ML-r2SCAN+rVV10 with HSE06 band edges gives Ti(0001) in contact with CaO(001) an electron injection barrier of 1.04 eV.
ML-r2SCAN+rVV10 with HSE06 band edges predicts that Cd(0001) in contact with CaF2(110) has an electron injection barrier of 4.03 eV.
ML-r2SCAN+rVV10 with HSE06 band edges predicts that Cu(001) on BaWO4(101) (scheelite structure) has an electron injection barrier of 2.44 eV.
ML-r2SCAN+rVV10 with HSE06 band edges predicts that Ag(001) in contact with LiGaO2(010) has an electron injection barrier of 1.82 eV.
ML-r2SCAN+rVV10 with HSE06 band edges predicts that Ru(0001) on Sr-ended SrSnO3(010) (orthorhombic perovskite structure) has an electron injection barrier of 0.42 eV.
ML-r2SCAN+rVV10 with HSE06 band edges gives Cu(001) on Y2SiO5(001) (X2 oxyorthosilicate structure) an electron injection barrier of 3.19 eV.
ML-r2SCAN+rVV10 with HSE06 band edges gives Pb(111) in contact with Y2O3(110) an electron injection barrier of 2.36 eV.
ML-r2SCAN+rVV10 with HSE06 band edges gives RuAl(110) on Y2Si2O7(111) (thortveitite structure) an electron injection barrier of 2.41 eV.